Rough figures, taken from calculations and perturbed at random

Compound & Case & Method & Binding energy (positive if they attract) (N_O(+3) + Ti_Hf(0) → N_O–Ti_Hf(+3)) [eV] \\
\hline
ferroelectric orthorhombic hafnium oxide & Ti–N complex (TiHf–NO) & approximate HSE & 1.05 \\